{"formula": "RbY(SeO3)F2", "sg": "P4/nmm", "xc": "ML-r2SCAN shifted to the HSE06 gap", "birefringence value (Δn) at λ = 589 nm": 0.132}
{"formula": "trigonal GaSeHCl", "sg": "P3m1", "xc": "an ML model of an independent-particle absorption spectrum (r2SCAN+rVV10, shifted to HSE06's gap)", "birefringence value (Δn) at λ = 589 nm": 0.183}
{"formula": "rhombohedral SrBi₂ZrO₆", "sg": "R3", "xc": "ML-r2SCAN shifted to the HSE06 gap + SOC", "birefringence value (Δn) at λ = 589 nm": 0.081}
{"formula": "rhombohedral Mn₁₂H₃₀Br₃PdN₆", "sg": "R3̄", "xc": "ML-r2SCAN+rVV10 shifted to the HSE06 gap", "birefringence value (Δn) at λ = 589 nm": 0.087}
{"formula": "triclinic CuGa₄NH₃I", "sg": "P1̄", "xc": "ML-r2SCAN+rVV10 shifted to the HSE06 gap", "birefringence value (Δn) at λ = 589 nm": 0.42}
{"formula": "orthorhombic CsNd₂ZrTlTe₆", "sg": "Pnma", "xc": "ML-r2SCAN shifted to the HSE06 gap", "birefringence value (Δn) at λ = 589 nm": 0.49}
{"formula": "orthorhombic AgYOBr₂", "sg": "Cmcm", "xc": "ML-r2SCAN+rVV10 shifted to the HSE06 gap", "birefringence value (Δn) at λ = 589 nm": 0.067}
{"formula": "orthorhombic CsGdBeS₃", "sg": "Cmcm", "xc": "ML-r2SCAN+rVV10 shifted to the HSE06 gap", "birefringence value (Δn) at λ = 589 nm": 0.135}
{"formula": "monoclinic MgGe₂Se₄", "sg": "C2", "xc": "ML-r2SCAN+rVV10 shifted to the HSE06 gap", "birefringence value (Δn) at λ = 589 nm": 0.48}
{"formula": "rhombohedral CsVF₆", "sg": "R3̄m", "xc": "ML-r2SCAN shifted to the HSE06 gap", "birefringence value (Δn) at λ = 589 nm": 0.0056}
{"formula": "C8H17CuF2V3O2P", "sg": "P-1", "xc": "ML-r2SCAN+rVV10 shifted to the HSE06 gap", "birefringence value (Δn) at λ = 589 nm": 0.166}
{"formula": "monoclinic K₂PaBr₆", "sg": "P2₁/c", "xc": "ML-r2SCAN+rVV10 shifted to the HSE06 gap", "birefringence value (Δn) at λ = 589 nm": 0.0088}